Estimates, from a fitted model

Columns: ML-estimated volume per atom [Å³]; ML-estimated enthalpy of formation ΔH_f [eV per atom]
V2U2Cs4S13: 28.7 -1.39
Th(Al2Mn)4 (space group I4/mmm): 15.72 -0.32
Fe12Th: 13.54 -0.02